Machine-learning estimates, not calculations

surrogate r2SCAN+rVV10 predicts that the AlInP2(112) (P-4m2) [zincblende (110)]/KI(110) (Fm-3m) interface has an interfacial work of separation of 0.35 J m-2.
surrogate r2SCAN+rVV10 gives the V8N(100) (P4_2/mnm)/SrCuAs(11-20) (P6_3/mmc) interface (remark: this method failed a lab check: work of separation) an interfacial work of separation of 2.52 J m-2.
surrogate r2SCAN+rVV10 predicts that the NbN(10-10) (P-6m2)/LaH2(110) (Fm-3m) interface has an interfacial work of separation of 1.93 J m-2.
surrogate r2SCAN+rVV10 gives I4/mcm Nb5Si3(101) on R-3m RbTmO2(0001) (remark: this method failed a lab check: work of separation) an interfacial work of separation of 0.47 J m-2.
surrogate r2SCAN+rVV10 predicts that P4/mmm CoPt(101) on Fd-3m Bi2Ir2O7(111) has an interfacial work of separation of 2.2 J m-2.
surrogate r2SCAN+rVV10 gives the Zr2Ni(211) (I4/mcm)/Nb2AlC(0001) (P6_3/mmc) interface an interfacial work of separation of 4.29 J m-2.
surrogate r2SCAN+rVV10 predicts that the Nb3B2(111) (P4/mbm)/CaMg2N2(10-11) (P-3m1) interface (remark: this method failed a lab check: work of separation) has an interfacial work of separation of 2.05 J m-2.
surrogate r2SCAN+rVV10 gives the Nb3Si(100) (P4_2/n)/Nb5B6(010) (Cmmm) interface an interfacial work of separation of 4.36 J m-2.
surrogate r2SCAN+rVV10 predicts that the Rh(001)–CoSi(110) (FeSi structure) interface (remark: this method has passed no lab check, and failed one on pairs that react) has an interfacial work of separation of 4.32 J m-2.
surrogate r2SCAN+rVV10 gives the TiAl(101)–V-terminated VB2(0001) (aluminium diboride structure) interface (remark: this method has passed no lab check, and failed one on pairs that react) an interfacial work of separation of 4.55 J m-2.
surrogate r2SCAN+rVV10 gives the PdHg(101) (P4/mmm)/HfSi2(021) (Cmcm) interface an interfacial work of separation of 2.32 J m-2.
surrogate r2SCAN+rVV10 gives P6/mmm HfB2(0001) on Pm-3m VTc(111) an interfacial work of separation of 4.92 J m-2.